Machine-learning estimates:

[ML-DFT (r2SCAN)] Mg2ScIn2MoRh18 (Pbam, no. 55): AU = 0.46